# Surrogate-model predictions (not simulated directly)

amorphous Sb56Te40Se4 / ML-r2SCAN+rVV10 (remark: a learned potential made the glass) / Young's modulus 24 GPa